Q: What does ML-r²SCAN+rVV10 give for tetragonal HgTl4F6 in I4_1/amd?
A: The phonon contribution to the Helmholtz free energy (T = 600 K) is -226 meV/atom.